Estimates for ideal, clean interfaces

ML-r2SCAN+rVV10 run on Pnma Sr2Ge(100) with a P63/mmc Ru(10-11) overlayer (remark: this method failed a lab check: work of separation) finished: separation work = 1.93 J/m²
ML-r2SCAN+rVV10 run on Pnma LaGaO3(001) with a Cmcm Nb2B3(010) overlayer (remark: this method failed a lab check: work of separation) finished: separation work = 2.85 J/m²
ML-r2SCAN+rVV10 run on Pm-3m ZrIr3(110) with a P-62m Pt2Ge(10-11) overlayer finished: separation work = 3.95 J/m²
ML-r2SCAN+rVV10 run on R3m NiS(11-20) with a P4/nmm TaMoN(001) overlayer finished: separation work = 1.7 J/m²
ML-r2SCAN+rVV10 run on I4/mcm Ta2B(101) with a P63/mmc Be(0001) overlayer finished: separation work = 4.55 J/m²
ML-r2SCAN+rVV10 run on Pnnm NiSb2(010) on Pnma Rb2ZnCl4(010) (remark: this method failed a lab check: work of separation) finished: separation work = 0.24 J/m²
ML-r2SCAN+rVV10 run on P-6m2 MoC(10-10) with a Cmcm YGe3(010) overlayer finished: separation work = 3.38 J/m²
ML-r2SCAN+rVV10 run on Pbam Ru5Si3(110) with a Pa-3 CuS2(110) overlayer finished: separation work = 2.89 J/m²
ML-r2SCAN+rVV10 run on C2/m Gd3BiO3(100) with an I41/a BaMoO4(001) overlayer finished: separation work = 1.02 J/m²
ML-r2SCAN+rVV10 run on P213 RuSi(100) with a Fm-3m LaBi(100) overlayer (remark: this method failed a lab check: work of separation) finished: separation work = 2.23 J/m²
ML-r2SCAN+rVV10 run on Pm-3n Mo3Ga(110) with a Pm-3n Nb3Ge(110) overlayer finished: separation work = 5.85 J/m²
ML-r2SCAN+rVV10 run on Cmcm ZrSi2(010) with a Fd-3m LaRu2(100) overlayer finished: separation work = 4.53 J/m²